Machine-learning estimates, not calculations

When a film of rock-salt KI (110) on tetragonal AlGaAs2 (112) [zincblende (110)] is calculated with ML-r2SCAN+rVV10, the work of separation is 0.3 J/m².
We ran ML-r2SCAN+rVV10 on a film of rhombohedral Sr2NI (0001) on tetragonal Pr2O2Te (101) and found that its work of separation is 0.3 J/m².